Estimates, from a fitted model

# ML-estimated atomic volume [Å³/atom]; ML-estimated formation enthalpy [eV per atom]; ML-estimated Debye temperature [kelvin]; ML-estimated highest phonon frequency [wavenumbers]
SrGe3S6, 23.3 -0.86 262 419
ZnSr2O2I2, 24.2 -2.31 202 528
Au2InY2, 23.0 -0.83 213 176
Al3Sc0.06Zr0.94, 17.30 -0.52 568 337
In2Si6H16Se5N2, 16.02 -0.26 211 2387
CrP5H6NClO3, 13.99 -0.76 306 2467
Ni5AlSi, 11.35 -0.48 476 398
Fe2Mn3YSmO12, 10.63 -2.45 557 736